Q: What does ML-HSE06+SOC give for the ZnSe/In0.3125Al0.625Ga0.0625As heterojunction, pseudomorphic on GaSb(001) (remark: this method failed a lab check)?
A: The band offset VBM(first layer) − VBM(second layer) is -0.46 eV.